orthorhombic Ca2CuO3 (space group Cmc21), La substituting for Ca (La_Ca) by ML-r²SCAN with HSE06 band edges (remark: further charges may be stable) => charge-state transition level (1+/0) referenced to the VBM 2.50 eV
Nb, single chromium impurity atom by ML-DFT (r2SCAN) => solution energy relative to the elemental solute 0.41 eV
CaF2-type NiSi2(110) on half-Heusler YNiSb(110) by ML-r²SCAN+rVV10 with HSE06 band edges (remark: this method failed a lab check) => Schottky barrier Φn 0.08 eV
hexagonal O4SeTe3 (space group P63mc) by ML-hybrid DFT (HSE06) => estimated band gap 2.16 eV
amorphous SiO2/HfO2 interface modified by an oxide layer of 75 at.% Po and 25 at.% Ti on a cation basis by ML-DFT (r2SCAN) (remark: a learned potential made the glass; this method failed a lab check; the HfO2 is largely crystalline) => ΔVth -0.826 V
tetragonal BrIMn5O12Te4 (space group I-4) by ML-r²SCAN+U+rVV10 => conduction-band effective mass 2.47 mₑ
Sn(100)/molybdite-type MoO3(100) stack by ML-r²SCAN+rVV10 with HSE06 band edges => Schottky barrier Φn 0.39 eV
Mg5Ni3O8 (space group R-3m), at 300 K by ML-r²SCAN+U => lattice thermal conductivity without isotope scattering 25.1 W/(m K)
a-Ta0.7La0.3O1.89N0.21 deposited on Si by ML-r²SCAN with hybrid band edges (remark: a learned potential made the glass; this method failed a lab check) => conduction-band offset (Ta0.7La0.3O1.89N0.21 minus Si) 0.90 eV
MgSn(SO4)2 (space group C2/m), (100) surface, from the bulk band edges by ML-hybrid DFT (HSE06) => valence band maximum below the vacuum level 8.76 eV
InAs0.5P0.3125Sb0.1875/AlSb heterostructure (substrate: InAs(001)) by ML-HSE06 with spin–orbit coupling (remark: this method failed a lab check) => conduction-band offset (AlSb minus InAs0.5P0.3125Sb0.1875) 1.20 eV
MgB2 on AlGaN2(000-1) by ML-r²SCAN with HSE06 band edges (remark: this method failed a lab check) => Schottky barrier Φn 1.11 eV
monoclinic AlF3H6N2 (space group C2/m) by ML-DFT (r2SCAN) => static dielectric constant 5.06
(112)-oriented orthorhombic BF7Se surface (space group Pmmm) by ML-r²SCAN+rVV10 => valence band maximum below the vacuum level 9.48 eV
hexagonal Fe3Ti4Zn (space group P-6m2) by ML-DFT (r2SCAN) => estimated band gap 0.00 eV
tetragonal F24Li4MgMn3TcZn3 (space group I4/mmm) by ML-hybrid DFT (HSE06) => estimated band gap 3.08 eV